Estimated by a model fitted to DFT

surrogate HSE06 hybrid DFT predicts that Mo on Hf's site next to interstitial H in HfO2 in Pca21 (remark: shallow levels aren't counted) has a (2+/3+) triple donor level above the valence band of 2.63 eV.